Os(0001) on a LaInO3(100) substrate | ML-r2SCAN+rVV10 (remark: this method failed a lab check) | separation work: 2.08 J m⁻²
Fe(110) on a SrMoO4(001) substrate | ML-r2SCAN+rVV10 (remark: this method failed a lab check) | separation work: 1.21 J m⁻²
Pd(001) on a LaGaO3(120) substrate | ML-r2SCAN+rVV10 (remark: this method failed a lab check) | separation work: 1.44 J m⁻²
CuAu(101) on a NbC(110) substrate | ML-r2SCAN+rVV10 (remark: this method failed a lab check) | separation work: 3.00 J m⁻²
Rh(111) on a CaSnO3(001) substrate | ML-r2SCAN+rVV10 (remark: this method failed a lab check) | separation work: 1.93 J m⁻²
Au(111) on an Al-terminated Ti2AlC(0001) substrate | ML-r2SCAN+rVV10 (remark: this method failed a lab check) | separation work: 2.97 J m⁻²
Sb(0001) on a LaOCl(001) substrate | ML-r2SCAN+rVV10 (remark: this method failed a lab check) | separation work: 0.23 J m⁻²
Au(111) on a C-terminated Ti3AlC(111) substrate | ML-r2SCAN+rVV10 (remark: this method failed a lab check) | separation work: 3.09 J m⁻²
CuAu(101) on a Ta2O5(100) substrate | ML-r2SCAN+rVV10 (remark: this method failed a lab check) | separation work: 0.74 J m⁻²
CuZn(110) on SnO2(110) (rutile structure) | ML-r2SCAN+rVV10 (remark: this method failed a lab check) | separation work: 1.53 J m⁻²
Cu(001) on a Mo-terminated MoC(0001) substrate | ML-r2SCAN+rVV10 (remark: this method failed a lab check) | separation work: 4.02 J m⁻²
Os(0001) on BaO-ended BaSnO3(001) (cubic perovskite structure) | ML-r2SCAN+rVV10 (remark: this method failed a lab check) | separation work: 0.75 J m⁻²
CoAl(110) on a SnO2(100) substrate | ML-r2SCAN+rVV10 (remark: this method failed a lab check) | separation work: 2.48 J m⁻²
Pb(111) on an Y2Si2O7(111) substrate | ML-r2SCAN+rVV10 (remark: this method failed a lab check) | separation work: 0.42 J m⁻²
Rh(001) on a TaN-terminated tungsten carbide-structured TaN(10−11) substrate | ML-r2SCAN+rVV10 (remark: this method failed a lab check) | separation work: 4.55 J m⁻²
Ru(0001) on an anatase-structured TiO2(001) substrate | ML-r2SCAN+rVV10 (remark: this method failed a lab check) | separation work: 1.66 J m⁻²